Predictions of a model fitted to DFT for real and hypothetical materials (not calculations).

We ran ML-r2SCAN+rVV10 on a MgRh₂O₄ (110) [Fd-3m]/SrF₂ (111) [Fm-3m] junction (remark: this method failed a lab check) and found that its W_sep is 1.19 J/m^2.

When a LaRu₂ (111) [Fd-3m]/LaSb (100) [Fm-3m] junction is calculated with ML-r2SCAN+rVV10 (remark: this method failed a lab check), the W_sep is 1.73 J/m^2.

When a Cd (10-11) [P6₃/mmc]/HfZrO₄ (001) [P-1] [baddeleyite (001)] junction is calculated with ML-r2SCAN+rVV10 (remark: this method failed a lab check), the W_sep is 0.66 J/m^2.

When P63/mmc Zr2InN(0001) on Pm-3m FeNi3(111) is calculated with ML-r2SCAN+rVV10 (remark: this method failed a lab check), the W_sep is 4.77 J/m^2.